Estimates, from a fitted model

For each compound: ML-estimated T_m [kelvins]; ML-estimated heat conductivity [W m⁻¹ K⁻¹]; ML-estimated Debye temperature [kelvin]; ML-estimated bulk modulus B [gigapascals]; ML-estimated heat of formation [eV per atom]
MgSb = 999 2.9 248 42.1 -0.37
Li8HfN4 (Fd-3m) = 1402 3.8 601 75 -0.8
PrXeBr5 = 642 0.47 123 13.9 -1.4
Nb2W = 2723 70 307 218 -0.03
Na2BaZnP2O8 = 1365 1.7 430 67 -2.7
CsSnF5 = 828 1.5 206 18.9 -2.9
Ir0.11Pd0.89 = 1708 54 280 203 0.04
Tl9BiS6 = 761 0.42 117 24.1 -0.35
ZrIn3 (#221) = 1472 57 289 79 -0.36
Ni7P2H8O16 (#14) = 1232 3.7 543 94 -1.5
Y6Rh7Al16 = 1689 8 368 119 -0.9
Te0.95Sn0.05Cl4 = 420 0.65 142 10.9 -0.66
FeNb2 = 1850 19 394 201 -0.05
Ba4BiNbO8 = 1771 0.8 287 90 -2.8
ZrBr2.84O0.03 (#193) = 864 1.2 148 16.5 -1.6
RhBr3 = 730 2.0 164 23.5 -0.59
PrNbO4 (Fm-3m) = 2023 2.7 393 135 -3.4
Rh3Mn2Te2 = 1343 9 231 111 -0.47
SnCl4 = 290 1.3 135 8.1 -1.1
RbTl2I3 = 665 0.31 98.1 13.3 -1.0
InSeS = 1010 1.2 208 36.5 -0.55
Eu2NCl = 1606 2.5 252 54 -1.9
Rb3NbF8 = 848 1.0 222 23.4 -3.3
Cu3BiO4 = 1244 2.7 286 80 -0.9
CuSiPt = 1232 16 292 178 -0.44
HfTaCl9 = 591 0.9 154 12.0 -1.7
CoSnRh2 (I4/mmm) = 1544 39 312 206 -0.32
InMn = 1173 20 278 64 -0.02
FeI3 (#176) = 611 1.1 119 12.4 -0.30
BeZrSb2 (#33) = 1451 18 299 77 -0.48
Er7Ga10 = 1567 12 294 82 -0.69
Li3GaAs2 = 1257 4.8 386 44.2 -0.69